Machine-learning estimates, not calculations

ML-estimated r²SCAN+rVV10 predicts that SrAgP(101̄2) (P6₃/mmc) with a TiC(100) (Fm3̄m) overlayer (remark: this method failed a lab check: work of separation) has a work of separation per unit area of 1.38 J/m².
ML-estimated r²SCAN+rVV10 predicts that TmIn₃(110) (Pm3̄m) with a W(100) (Im3̄m) overlayer has a work of separation per unit area of 3.34 J/m².
ML-estimated r²SCAN+rVV10 gives SrMg₂As₂(0001) (P3̄m1) with a TiSi₂(021) (Cmcm) overlayer (remark: this method failed a lab check: work of separation) a work of separation per unit area of 1.08 J/m².
ML-estimated r²SCAN+rVV10 gives Pm-3m CuAu3(100) on Fm-3m YSe(100) a work of separation per unit area of 2.14 J/m².
ML-estimated r²SCAN+rVV10 predicts that NdHg(111) (Pm3̄m) with a W(110) (Im3̄m) overlayer has a work of separation per unit area of 3.08 J/m².
ML-estimated r²SCAN+rVV10 predicts that KAuO₂(011) (Pmmm) with a BaAu₂P₄(001) (Fddd) overlayer has a work of separation per unit area of 0.55 J/m².
ML-estimated r²SCAN+rVV10 predicts that Sn(100) (I4₁/amd) with a TbMg(100) (Pm3̄m) overlayer has a work of separation per unit area of 2.41 J/m².
ML-estimated r²SCAN+rVV10 gives Ba₂SnO₄(001) (I4/mmm) with a MoN(101̄0) (P6₃mc) overlayer (remark: this method failed a lab check: work of separation) a work of separation per unit area of 0.83 J/m².